Estimates from a network trained on simulations for materials that may not exist:

Q: What does ML-DFT (r2SCAN) give for Nb4Sr5Se15 (P-3m1) (300 K)?
A: The lattice heat diffusivity is 0.60 mm²/s.

Q: What does ML-DFT (r2SCAN) give for LaTeF (P-6m2) (300 K)?
A: The lattice heat diffusivity is 3.84 mm²/s.

Task: estimate the ML-r²SCAN+rVV10 result for Cs2GeTe3 (Cmc2_1) (300 K).
Answer: lattice heat diffusivity 0.334 mm²/s

Task: estimate the ML-DFT (r2SCAN) result for MgN (P212121) (at 300 K).
Answer: lattice heat diffusivity 5.1 mm²/s

Task: estimate the ML-DFT (r2SCAN) result for Ca2SeF2 (P-3m1) (300 K).
Answer: lattice heat diffusivity 2.27 mm²/s

Task: estimate the ML-DFT (r2SCAN) result for Sn4O2IBrF2 (Pmna) (300 K).
Answer: lattice heat diffusivity 0.54 mm²/s

Task: estimate the ML-r²SCAN+rVV10 result for Cs2ZrAs2S6 (P-3) (at 300 K).
Answer: lattice heat diffusivity 0.67 mm²/s

Q: What does ML-DFT (r2SCAN) give for ZrLaF7 (P2_1) (300 K)?
A: The lattice heat diffusivity is 0.42 mm²/s.

Task: estimate the ML-r²SCAN+U result for W2CrAlS8 (P2/c) (300 K).
Answer: lattice heat diffusivity 10.3 mm²/s

Q: What does ML-DFT (r2SCAN) give for K2RbSeF (Pna2_1) (300 K)?
A: The lattice heat diffusivity is 0.58 mm²/s.

Q: What does ML-DFT (r2SCAN) give for InCa3P3 (Pnma) (300 K)?
A: The lattice heat diffusivity is 1.41 mm²/s.

Q: What does ML-DFT (r2SCAN) give for VNb3LaNa3As6O28 (R3) (300 K)?
A: The lattice heat diffusivity is 0.57 mm²/s.